amorphous As17Ge8Te57S18
functional: ML-r2SCAN
remark: a learned potential made the glass
static dielectric constant: 22

AlAs0.0625P0.9375/In0.4375Al0.5625As0.25P0.75 on AlP(001)
functional: ML-HSE06+SOC
remark: this method failed a lab check
valence band offset of AlAs0.0625P0.9375 with respect to In0.4375Al0.5625As0.25P0.75: -0.6 eV

melt-quenched amorphous Y0.43Al0.29Si0.28O1.64
functional: ML-r2SCAN+rVV10
remark: a learned potential made the glass
formation energy E_f: -3.4 eV/atom

stack with a mixed oxide of barium (50%) and titanium (50%) between amorphous SiO2 and amorphous HfO2
functional: ML-r2SCAN
remark: a learned potential made the glass; this method failed a lab check; the HfO2 is largely crystalline
Vth shift: -0.78 V